cubic barium metatantalate in #225; ML-hybrid DFT (HSE06); predicted energy band gap: 3.41 eV
hexagonal tungsten bronze-type aluminum fluoride, interstitial lithium atom (Li_i), at the chemical potential limit most favorable to the defect; ML-r²SCAN with HSE06 band edges (remark: further charges may be stable); defect formation energy at mid-gap: -1.23 eV
tetragonal AlGd3O in #127; ML-DFT (r2SCAN); G: 44.4 GPa
monoclinic Ca2LiIBr2ClF in #11, (100) facet; ML-r²SCAN+rVV10; IP: 6.92 eV
Hg3Te2Se in P42/mmc, (111) surface; ML-r²SCAN+rVV10; surface energy: 0.26 J m-2
monoclinic Sb2CaH2ZnO6 in #14; ML-DFT (r2SCAN) (remark: without LO-TO splitting); ω_max(Γ): 3532 cm^-1
tetragonal MgSc2Ge2 in #127, magnesium diffusion via vacancies, path: the easiest; ML-r²SCAN on a learned potential's paths; activation energy for migration: 1.09 eV
amorphous 38.3Ta2O5–49.6TiO2–12Bi2O3 (mol%); ML-DFT (r2SCAN) (remark: a learned potential made the glass); zero-frequency dielectric constant: 24.0